{"compound": "a-Ti₀.₄₈Al₀.₃₈Si₀.₁₄O₁.₈₁", "method": "ML-DFT (r2SCAN)", "remark": "a learned potential made the glass", "low-frequency dielectric constant": 14.4}
{"compound": "a-Ga₀.₇₁Nb₀.₁₃Si₀.₁Al₀.₀₆O₁.₆₈", "method": "ML-DFT (r2SCAN)", "remark": "a learned potential made the glass", "low-frequency dielectric constant": 11.1}
{"compound": "a-Ba₀.₃₄Na₀.₁₅P₀.₁₁H₀.₄ (ρ = 1.971 g/cm³)", "method": "ML-DFT (r2SCAN)", "remark": "a learned potential made the glass", "low-frequency dielectric constant": 13.5}
{"compound": "amorphous As31Sb34S35", "method": "ML-DFT (r2SCAN)", "remark": "a learned potential made the glass", "low-frequency dielectric constant": 21.4}
{"compound": "amorphous Zn57In18Ga14Sn11 oxide", "method": "ML-DFT (r2SCAN)", "remark": "a learned potential made the glass", "low-frequency dielectric constant": 13.8}
{"compound": "a-Ta₀.₇₉Ba₀.₂₁O₂.₁₈₅", "method": "ML-DFT (r2SCAN)", "remark": "a learned potential made the glass", "low-frequency dielectric constant": 17.3}
{"compound": "amorphous Zr66Si34 oxide", "method": "ML-DFT (r2SCAN)", "remark": "a learned potential made the glass", "low-frequency dielectric constant": 14.7}
{"compound": "amorphous N96Si4 oxide", "method": "ML-DFT (r2SCAN)", "remark": "a learned potential made the glass", "low-frequency dielectric constant": 7.04}
{"compound": "a-TiYOxNy (Ti:Y = 95:5, O:N = 50:50)", "method": "ML-DFT (r2SCAN)", "remark": "a learned potential made the glass", "low-frequency dielectric constant": 36.1}
{"compound": "a-Si₀.₅₆La₀.₂₄Al₀.₁₆Ca₀.₀₄O₁.₇₆", "method": "ML-DFT (r2SCAN)", "remark": "a learned potential made the glass", "low-frequency dielectric constant": 9.3}
{"compound": "a-Al₀.₅₆Ta₀.₃₇Sr₀.₀₇O₁.₈₃₅", "method": "ML-DFT (r2SCAN)", "remark": "a learned potential made the glass", "low-frequency dielectric constant": 11.9}
{"compound": "a-Ge₀.₄Te₀.₃₆Se₀.₁₉S₀.₀₅", "method": "ML-DFT (r2SCAN)", "remark": "a learned potential made the glass", "low-frequency dielectric constant": 20.0}
{"compound": "amorphous Ti77Al14Ta9 oxide", "method": "ML-DFT (r2SCAN)", "remark": "a learned potential made the glass", "low-frequency dielectric constant": 25.8}
{"compound": "amorphous Sb96Nb4 oxide", "method": "ML-DFT (r2SCAN)", "remark": "a learned potential made the glass", "low-frequency dielectric constant": 15.9}
{"compound": "a-HfTaLaOxNy (Hf:Ta:La = 52:28:20, O:N = 81:19)", "method": "ML-DFT (r2SCAN)", "remark": "a learned potential made the glass", "low-frequency dielectric constant": 22.4}
{"compound": "a-GeSiYOxNy (Ge:Si:Y = 62:24:14, O:N = 70:30)", "method": "ML-DFT (r2SCAN)", "remark": "a learned potential made the glass", "low-frequency dielectric constant": 9.8}
{"compound": "a-Bi₀.₆₂Zr₀.₂₄Ta₀.₁₄O₁.₇₆", "method": "ML-DFT (r2SCAN)", "remark": "a learned potential made the glass", "low-frequency dielectric constant": 26.1}
{"compound": "amorphous Ge47In18Se35", "method": "ML-DFT (r2SCAN)", "remark": "a learned potential made the glass", "low-frequency dielectric constant": 25.9}
{"compound": "a-Sn₀.₅₁In₀.₂₈Mg₀.₂₁O₁.₆₅", "method": "ML-DFT (r2SCAN)", "remark": "a learned potential made the glass", "low-frequency dielectric constant": 14.5}
{"compound": "a-Hf₀.₅₆Zr₀.₃₇Ta₀.₀₆Si₀.₀₁O₂.₀₃", "method": "ML-DFT (r2SCAN)", "remark": "a learned potential made the glass", "low-frequency dielectric constant": 20.9}
{"compound": "amorphous Si67B33 oxynitride with 36% N", "method": "ML-DFT (r2SCAN)", "remark": "a learned potential made the glass", "low-frequency dielectric constant": 4.82}
{"compound": "amorphous Y80Al20 oxide", "method": "ML-DFT (r2SCAN)", "remark": "a learned potential made the glass", "low-frequency dielectric constant": 16.7}
{"compound": "a-Hf₀.₆Pb₀.₂₇Al₀.₁₃O₁.₆₆₅", "method": "ML-DFT (r2SCAN)", "remark": "a learned potential made the glass", "low-frequency dielectric constant": 19.1}
{"compound": "a-Ge₀.₁₂Sb₀.₀₆Te₀.₀₉Se₀.₇₃", "method": "ML-DFT (r2SCAN)", "remark": "a learned potential made the glass", "low-frequency dielectric constant": 12.0}
{"compound": "a-Ta₀.₂₉Ge₀.₁₉As₀.₅₂", "method": "ML-DFT (r2SCAN)", "remark": "a learned potential made the glass", "low-frequency dielectric constant": 18.6}
{"compound": "amorphous La40Ba37Hf23 oxynitride with 19% N", "method": "ML-DFT (r2SCAN)", "remark": "a learned potential made the glass", "low-frequency dielectric constant": 20.0}
{"compound": "a-LiSiOxNy (Li:Si = 54:46, O:N = 67:33)", "method": "ML-DFT (r2SCAN)", "remark": "a learned potential made the glass", "low-frequency dielectric constant": 7.42}
{"compound": "a-Ge₀.₅₄Si₀.₀₇S₀.₃₉", "method": "ML-DFT (r2SCAN)", "remark": "a learned potential made the glass", "low-frequency dielectric constant": 17.5}
{"compound": "amorphous S38Sn32Ge30 oxide", "method": "ML-DFT (r2SCAN)", "remark": "a learned potential made the glass", "low-frequency dielectric constant": 8.0}
{"compound": "a-Pb₀.₄₆Si₀.₃₅Ba₀.₁₉O₁.₃₅", "method": "ML-DFT (r2SCAN)", "remark": "a learned potential made the glass", "low-frequency dielectric constant": 13.8}
{"compound": "a-HfMgOxNy (Hf:Mg = 72:28, O:N = 91:9)", "method": "ML-DFT (r2SCAN)", "remark": "a learned potential made the glass", "low-frequency dielectric constant": 18.3}
{"compound": "a-SiAlOxNy (Si:Al = 85:15, O:N = 23:77)", "method": "ML-DFT (r2SCAN)", "remark": "a learned potential made the glass", "low-frequency dielectric constant": 8.1}